compound	symmetry	method	shear modulus [GPa]
AuTaMnO6	P-31c, #163	ML-r2SCAN+U	71
Ca4Pt2Pd	C2/m, #12	ML-r²SCAN	22.5
Y2BaSe4	R-3m, #166	ML-r2SCAN+rVV10	19.0
Ni12MnSb3	P4/mmm, #123	ML-GGA-PBEsol	81